Properties predicted by machine learning for possibly hypothetical materials:

Compound  Symmetry  Case  Functional  Remark  Result
P1 Sb1 Sn3  P6_3/mmc  -  ML-r²SCAN+rVV10  -  cohesive energy of the solid 3.3 eV atom⁻¹
Mn1 Se5 Zn4  R3m  Se on the Mn site  ML-r²SCAN+rVV10 with HSE06 band edges  further charges may be stable  donor ionization energy (+1/0) 1.9 eV